| compound | space group | system | theory | remark | result |
|---|---|---|---|---|---|
| a-TeO0.918N0.721 | - | - | ML-r2SCAN+rVV10 | a learned potential made the glass | ΔE_form -0.59 eV atom⁻¹ |
| (011)-oriented Ga4SiC4 surface | Pnma, No. 62 | - | ML-r2SCAN+rVV10 | - | IP 4.41 eV |
| Ti63B17P20 amorphous alloy (at.%) | - | - | ML-r2SCAN | a learned potential made the glass | material density 4.52 g/cm³ |
| AlIrO3 | R3c, No. 161 | - | ML-r2SCAN | - | optical dielectric constant 6.84 |
| SrSc2B2O7 | Cmcm, No. 63 | neutral V_O, O-rich | ML-r2SCAN+rVV10 | - | formation energy 6.37 eV |
| largely disordered Lu3W on amorphous ZrO2 | - | - | ML-r2SCAN | a learned potential made the glass | unrelaxed W_sep 5.17 J/m2 |
| Na4Cd2Si3O10 | C2/c, No. 15 | - | ML-r2SCAN | - | mh 5.0 mₑ |
| Si1−xGex (x = 0.53125)/Si1−xGex (x = 0.375) heterojunction, coherently strained to (001)-oriented Si0.75Ge0.25 | - | - | ML-HSE06+SOC | this method failed a lab check | valence-band offset (first layer minus the second layer) 0.17 eV |
| WIr/c-BN (110) metal-semiconductor junction | - | - | ML-r2SCAN | - | interfacial energy γ 4.24 J/m2 |
| WN/SiGe (110) metal-semiconductor junction | - | - | ML-r2SCAN with HSE06 band edges | this method failed a lab check | φBn 0.55 eV |
| CsNaAl6Ge2Sb4 | C2/c, No. 15 | - | ML-HSE06 | - | formation energy per atom -0.23 eV atom⁻¹ |
| (010)-oriented Ca3Zr7Pt4 surface | C2/m, No. 12 | - | ML-r2SCAN | - | work function φ 3.21 eV |
| ZnHfN2 | Pna21 | - | ML-r2SCANh | without LO-TO splitting | ω_max(Γ) 783 1/cm |
| titanium (Ti) | P6_3/mmc, No. 194 | dilute Mg solute | ML-r2SCAN | - | solution energy relative to the elemental solute 0.65 eV |
| Mg2GeS4 | Cmcm, No. 63 | - | ML-HSEsol | - | estimated VBM–CBM gap 3.03 eV |
| TaSN | P2_1/c, No. 14 | - | ML-r2SCAN | - | ε(0) 23.4 |